Surrogate-model predictions

ML-predicted HSE06 gives the S_P-V_Ga pair in zinc-blende GaP (F-43m) a fixed-charge binding energy for S_P(+1) + v_Ga(-3) → S_P–v_Ga(-2) of 1.77 eV.
estimated HSE06 gives In at a site normally held by Zn adjacent to Re on the Zn sublattice in wurtzite ZnO a binding energy (positive if they attract) (Fermi level at mid-gap) of -0.84 eV.
surrogate HSE06 predicts that one Li atom in place of a host Al atom as a nearest neighbour of a single Sn atom replacing Al in α-Al2O3 has a pair binding energy (Li_Al(-1) + Sn_Al(+1) → Li_Al–Sn_Al(0)) of 0.8 eV.
ML-estimated HSE06 gives interstitial Cu next to interstitial Cu in h-BN a binding energy for E_F pinned at the valence band's top of -2.11 eV.
ML-HSE06 gives the nearest-neighbour configuration of the O vacancy and Te substituting for O in bixbyite In2O3 a complex binding energy, Te_O(+4) + v_O(+2) → Te_O–v_O(+6) of -1.37 eV.
surrogate HSE06 gives N on As's site next to interstitial vanadium (V, which isn't a vacancy) in zinc-blende GaAs (F-43m) a binding energy (positive if they attract) (N_As(0) + vanadium_i(+1) → N_As–vanadium_i(+1)) of 0.35 eV.
surrogate HSE06 predicts that a complex of tin at a germanium site and a germanium atom at an interstitial site in germanium has a binding energy for E_F pinned at the valence band's top of 0.13 eV.
ML-estimated HSE06 predicts that the nearest-neighbour configuration of one Na atom in an interstitial position and the Cr interstitial in 4H-SiC has a binding energy (attraction positive) for Cr_i(+1) + Na_i(+1) → Cr_i–Na_i(+2) of -0.12 eV.
ML-HSE06 predicts that Sn substituting for Al paired with the Al vacancy in wurtzite AlN has a binding energy in the neutral charge state of 3.72 eV.
estimated HSE06 gives one Hf atom in place of a host In atom and Fe at a site normally held by Zn on neighbouring sites in crystalline InGaZnO4, with Ga and Zn ordered in rows a binding energy with pair and constituents neutral of 0.15 eV.
ML-HSE06 gives a complex of the S_O substitutional defect and a single K atom replacing Be at nearest-neighbour separation in wurtzite BeO a binding energy (positive if they attract) (K_Be(+1) + S_O(+1) → K_Be–S_O(+2)) of 2.78 eV.
ML-HSE06 gives a complex of a single Si atom replacing S and one Se atom in place of a host S atom at nearest-neighbour separation in bulk 2H-WS2 a binding energy (positive if they attract) (between neutral defects) of 0.09 eV.